ML estimates for materials that may not exist:

According to ML-DFT (r2SCAN), amorphous W$_{0.4}$Ta$_{0.29}$Ti$_{0.17}$Ba$_{0.14}$O$_{2.405}$ (remark: a learned potential made the glass) has a total dielectric constant (electronic + ionic) of 14.4.
At the ML-DFT (r2SCAN) level, amorphous silicon yttrium oxynitride (Y/(Si+Y) = 0.26, N/(N+O) = 0.5) (remark: a learned potential made the glass) shows a total dielectric constant (electronic + ionic) of 10.4.
According to ML-DFT (r2SCAN), amorphous Ge42As22Te36 (remark: a learned potential made the glass) has a total dielectric constant (electronic + ionic) of 26.0.
According to ML-DFT (r2SCAN), amorphous In$_{0.81}$Sn$_{0.09}$Zn$_{0.1}$O$_{x}$ (remark: a learned potential made the glass) has a total dielectric constant (electronic + ionic) of 15.9.
According to ML-DFT (r2SCAN), amorphous Si$_{0.58}$C$_{0.19}$O$_{0.06}$H$_{0.17}$ (density 2.457 g/cm³) (remark: a learned potential made the glass) has a total dielectric constant (electronic + ionic) of 13.4.
According to ML-DFT (r2SCAN), amorphous Ta70Ti30 oxide (remark: a learned potential made the glass) has a total dielectric constant (electronic + ionic) of 21.7.
At the ML-DFT (r2SCAN) level, amorphous Ge$_{0.6}$As$_{0.18}$Se$_{0.22}$ (remark: a learned potential made the glass) shows a total dielectric constant (electronic + ionic) of 21.6.
At the ML-DFT (r2SCAN) level, amorphous Sr67Y33 oxynitride with 6% N (remark: a learned potential made the glass) shows a total dielectric constant (electronic + ionic) of 15.6.
According to ML-DFT (r2SCAN), amorphous Bi56Pb32Ta12 oxide (remark: a learned potential made the glass) has a total dielectric constant (electronic + ionic) of 23.5.
At the ML-DFT (r2SCAN) level, amorphous P$_{0.46}$Bi$_{0.38}$Al$_{0.16}$O$_{1.96}$ (remark: a learned potential made the glass) shows a total dielectric constant (electronic + ionic) of 12.4.
According to ML-DFT (r2SCAN), amorphous Ge20As35S39Te6 (remark: a learned potential made the glass) has a total dielectric constant (electronic + ionic) of 10.6.
At the ML-DFT (r2SCAN) level, amorphous N-H-B-Si (26 at.% H, 20 at.% B and 13 at.% Si, balance N, density 2.492 g/cm³) (remark: a learned potential made the glass) shows a total dielectric constant (electronic + ionic) of 6.74.